# A fitted model's guesses

Calculations on SrAu4In2Al [R-3m] with ML-r2SCAN meta-GGA yield a spectral position of the reflectivity minimum of 607 nm.
Calculations on tetragonal Co5MoTa4 [P4/mmm] with ML-r2SCAN meta-GGA yield a spectral position of the reflectivity minimum of 587 nm.